Estimates, from a fitted model

# ML-estimated Debye temperature θ_D [K]; ML-estimated fusion temperature [K]
Sr2PtRhO6 = 350 1700
Gd(TeNi)2 = 210 1500
HfTiWC3 = 610 3100
Pt2Fe = 290 1900
CuRu = 390 1500
Ca₀.₈₃Sr₀.₁₇Pd₃P = 240 1500
HoRh₃I₁₂ = 130 800
SrAl2As = 320 1500
LaBiS₃ = 240 1400
Sr2LiFeGe2 = 260 1200
MnSiIr = 350 1700
PZnO₂ = 360 1100
Ca₂Ti₂Sb₂CF₂ = 280 1500
Ti0.84Al0.16 = 440 1700
SrCu₁.₇₅P₁.₆Si₀.₄ = 340 1500
Nd₂Fe₅Pb = 250 1500
Re₀.₈₅Mo₀.₁₅ = 370 2900
LaRu₃.₉₈Rh₀.₀₂Sb₁₂ = 270 1400
Ni₀.₆₂Cr₀.₃₈ (space group Fm3̄m) = 490 1600
Al₂CLaRh₂ = 340 1800
Ni₃Re₇ (space group I4̄3m) = 410 2300
SrIr2Si2 = 330 2200
Ca2Y3Co4Ag3Ge7 = 330 1400
Hf₀.₃Ti₀.₇Cu₂Sb = 280 1400